formula  symmetry  method  result
La6Fe3B4Ir3Pd4  Pmm2  ML-r2SCAN  E_form -0.57 eV per atom
LiCuSn3Te2S8  C2/c  ML-r²SCAN+rVV10  predicted energy band gap 0.54 eV